## tetragonal Mn2Te3 (I-4m2, no. 119)
ML-rev-vdW-DF2 results
predicted band gap Eg: 0.0 eV

## crystalline GaZrN2/a-HfO2, with 7 interfacial O atoms per nm²
ML-DFT (r2SCAN) results
remark: a learned potential made the glass; this method failed a lab check
effective work function (EWF): 4.8 eV

## trigonal CIrNbO5 (P-3, no. 147)
ML-r²SCAN+rVV10 results
ΔHf: -1.7 eV/atom

## Pnnm RuAs2(010) on Imma Zn2SnO4(010) [spinel (110)]
ML-r²SCAN+rVV10 with HSE06 band edges results
valence-band offset (RuAs2 minus Zn2SnO4): 1.6 eV